# ML estimates (not calculations)

Compound  Method  Remark  Modulus of elasticity [GPa]
amorphous Co73Fe16B11  ML-DFT-r2SCAN  a learned potential made the glass; the modulus is about 15% above a fully relaxed glass's  162
amorphous Ge35Sb17Te24Se24  ML-r²SCAN+rVV10  a learned potential made the glass  27
amorphous O20Si38N42 (2.934 g/cc)  ML-r²SCAN+rVV10  a learned potential made the glass  271
amorphous Ta35Zr33Ti19Hf13 oxide  ML-r²SCAN+rVV10  a learned potential made the glass  117